Source of all values: a machine-learned model estimating the named method's output, not calculations or measurements. Some random noise has been added.

[surrogate r2SCAN] The relaxed work of separation (impurity left on the energetically preferred surface) for the TiAl(101)/TiSi-ended Ti5Si3(0001) (Mn5Si3 structure) interface with an amount of F equivalent to 1/4 ML (remark: not checked against measurements) is about 2.0 J/m².
Entry for delafossite-type PdCoO2(01-12) covered first with an amount of C equivalent to 1/4 ML and then with Co(0001) (remark: not checked against measurements): surrogate r2SCAN interfacial work of separation (both surfaces relaxed, impurity retained by the one that binds it more strongly) = 2.2 J/m².
The relaxed separation energy per unit area that surrogate r2SCAN+rVV10 assigns to Al(001) on β-gallia-type Ga2O3(010) with B at a dose of 1.1e15 cm^-2 where the two meet (remark: this method failed a lab check: a work of adhesion's change between two substrates) is 1.90 J/m2.
The short answer is that the surrogate r2SCAN+rVV10 impurity-modified work of separation for an overlayer of Au(001) on IrO2(100) (rutile structure) with an amount of O equivalent to 0.80 ML at the buried interface (remark: this method has passed no lab check, and failed one on pairs that react) is 2.2 J/m2.
For In(101) on HfN(001) (rock salt structure) with Cl at a dose of 6.2e14 cm^-2 trapped beneath the film (remark: this method has passed no lab check, and failed one on pairs that react), the relaxed work of adhesion at the surrogate r2SCAN+rVV10 level of theory is about 0.6 J/m2.
